Learned estimates of DFT results for real and hypothetical materials (not calculations):

When Ag2TiF6 [P21/c] is calculated with ML-r²SCAN, the valence band DOS mass is 16.9 mₑ. We ran ML-r²SCAN on LiNiS4 [P2/c] and found that its resistivity × MFP along the best axis is 28.1 ×10⁻¹⁶ Ω m². We ran ML-r²SCAN on Sn3Ta5O15 [Cm] and found that its longitudinal wave velocity is 4.82 km/s. When C4H8MgN2O8Cr [P-1] is calculated with ML-r2SCAN+rVV10 shifted to the HSE06 gap, the long-wavelength birefringence is 0.186.